Formula	Space group	Method	Remark	Result
K5InTe4	I222	ML-r2SCAN+rVV10	-	shear modulus 6.2 GPa
Fm-3m HfN(100) on R-3m SrCN2(11-20)	-	ML-r2SCAN+rVV10 with HSE06 band edges	this method failed a lab check	electron barrier 0.61 eV